Estimates for ideal, clean interfaces

Formula; Method; Remark; Work of separation [J/m²]
cesium chloride (110) on an ilmenite-type calcium stannate (01-12) substrate; ML-estimated r2SCAN+rVV10; -; 0.6
ruthenium(0001)/Mo-ended A15-type trimolybdenum silicide (001); ML-estimated r2SCAN+rVV10; this method has passed no lab check, and failed one on pairs that react; 4.4
sodium(110) on a zinc aluminate (110) substrate; ML-estimated r2SCAN+rVV10; this method failed a lab check: work of separation; 1.2
F-43m SiGe(110) on P21/c Pb2O3(100); ML-estimated r2SCAN+rVV10; -; 2.2
dimolybdenum carbide (010) on a MnPd(110) substrate; ML-estimated r2SCAN+rVV10; -; 3.4
Pm-3m NdZn(111) on Pnnm In4Te3(010); ML-estimated r2SCAN+rVV10; this method failed a lab check: work of separation; 1.4
gold(111) on a barium stannate (100) substrate; ML-estimated r2SCAN+rVV10; this method failed a lab check: work of separation; 1
P4/mmm MnPt(110) on P-43m Cu3NbS4(110); ML-estimated r2SCAN+rVV10; this method failed a lab check: work of separation; 1.5
bismuth iridate (111) on a Ru7B3(0001) substrate; ML-estimated r2SCAN+rVV10; -; 3.5
hexagonal cadmium selenide (10-10) on a NdCuS2(001) substrate; ML-estimated r2SCAN+rVV10; -; 0.6
Fd-3m LaNi2(111) on Im-3m Nb(110); ML-estimated r2SCAN+rVV10; -; 2.7
silver(111)/wurtzite-type beryllium oxide (11−20); ML-estimated r2SCAN+rVV10; this method failed a lab check: a work of adhesion's change between two substrates; 0.5
diplatinum silicide (101) on a strontium nitride iodide (11-20) substrate; ML-estimated r2SCAN+rVV10; this method failed a lab check: work of separation; 1.4
barium(110)/orthorhombic perovskite-type calcium stannate (001); ML-estimated r2SCAN+rVV10; this method failed a lab check: a work of adhesion's change between two substrates; 2.5
Ni3Sn4(100) on a titanium trialuminide (112) substrate; ML-estimated r2SCAN+rVV10; -; 3
Cu3Au(100) on a Sr3Ti2O7(001) substrate; ML-estimated r2SCAN+rVV10; this method failed a lab check: work of separation; 1.1